Estimated by a model fitted to DFT

When the orthorhombic VB(001)/orthorhombic TaNi3(010) interface is calculated with ML-estimated r2SCAN+rVV10, the work per unit area to separate the interface into two free surfaces is 5.78 J/m².

When P-3m1 TiTe2(0001) on I4/mmm In(001) is calculated with ML-estimated r2SCAN+rVV10, the work per unit area to separate the interface into two free surfaces is 0.54 J/m².

When the orthorhombic Ag2BaSnS4(010)/tetragonal K2PdCl4(100) interface is calculated with ML-estimated r2SCAN+rVV10, the work per unit area to separate the interface into two free surfaces is 0.22 J/m².

When R-3m Bi4Se3(0001) on Fd-3m TiW(100) [bcc (100)] is calculated with ML-estimated r2SCAN+rVV10, the work per unit area to separate the interface into two free surfaces is 3.04 J/m².

We ran ML-estimated r2SCAN+rVV10 on R-3m Y2C(0001) on Fddd RuAl2(101) (remark: this method failed a lab check: work of separation) and found that its work per unit area to separate the interface into two free surfaces is 2.83 J/m².

We ran ML-estimated r2SCAN+rVV10 on the cubic Yb(111)/trigonal CaZn2As2(10-11) interface (remark: this method failed a lab check: work of separation) and found that its work per unit area to separate the interface into two free surfaces is 1.15 J/m².

We ran ML-estimated r2SCAN+rVV10 on the orthorhombic perovskite-structured CaSnO3(001)/Al3Sc(111) interface (remark: this method failed a lab check: a work of adhesion's change between two substrates) and found that its reversible work per unit area to separate the interface into two free surfaces is 2.6 J/m².

We ran ML-estimated r2SCAN+rVV10 on the SiO2(001) (α-cristobalite type)/Be(0001) interface (remark: this method failed a lab check: a work of adhesion's change between two substrates) and found that its reversible work per unit area to separate the interface into two free surfaces is 1.8 J/m².

We ran ML-estimated r2SCAN+rVV10 on the orthorhombic TiGe2(010)/orthorhombic MgTi2O5(001) interface (remark: this method failed a lab check: work of separation) and found that its work per unit area to separate the interface into two free surfaces is 0.82 J/m².

We ran ML-estimated r2SCAN+rVV10 on the hexagonal Hf(10-11)/rhombohedral NaScO2(0001) interface (remark: this method failed a lab check: work of separation) and found that its work per unit area to separate the interface into two free surfaces is 0.72 J/m².

When the trigonal Sb2Te(0001)/cubic Cs2TeBr6(111) interface is calculated with ML-estimated r2SCAN+rVV10 (remark: this method failed a lab check: work of separation), the work per unit area to separate the interface into two free surfaces is 0.22 J/m².

We ran ML-estimated r2SCAN+rVV10 on the cubic SrZrO3(110)/tetragonal AgInS2(110) interface and found that its work per unit area to separate the interface into two free surfaces is 1.12 J/m².

We ran ML-estimated r2SCAN+rVV10 on the trigonal Ta2C(0001)/rhombohedral CrBr3(0001) interface (remark: this method failed a lab check: work of separation) and found that its work per unit area to separate the interface into two free surfaces is 0.76 J/m².

When Pnma TlAgTe(100) on I4/mmm La2O2Te(101) is calculated with ML-estimated r2SCAN+rVV10, the work per unit area to separate the interface into two free surfaces is 0.61 J/m².

When P63/mmc Mg(10-11) on P6/mmm SrAg5(10-10) is calculated with ML-estimated r2SCAN+rVV10, the work per unit area to separate the interface into two free surfaces is 1.72 J/m².

We ran ML-estimated r2SCAN+rVV10 on the cubic LiGa(111)/cubic SrPd2(100) interface and found that its work per unit area to separate the interface into two free surfaces is 1.87 J/m².